Properties predicted by machine learning for real and hypothetical materials (not first-principles results).

| Compound | Symmetry | Functional | Predicted band gap Eg [eV] |
|---|---|---|---|
| BaCa2O3 | P-3m1, trigonal | ML-GW (G₀W₀@r2SCAN) | 4.72 |
| Hf9Ti4Se | P63/mmc, hexagonal | ML-HSE06 hybrid DFT | 0.00 |
| Cs2K2RuO4 | P1 | ML-GW (G₀W₀@r2SCAN) | 2.30 |
| Sc3AsP2 | I4/mmm | ML-HSE06 hybrid DFT | 0.00 |